Neural-network predictions for possibly hypothetical materials

According to ML-HSE, Ba6Zn3Se6O8 (Cc, #9) has an optical birefringence of 0.17. At the ML-r²SCAN level, Gd3CoAlS7 (P63) shows a mean-field ordering temperature of 75 K.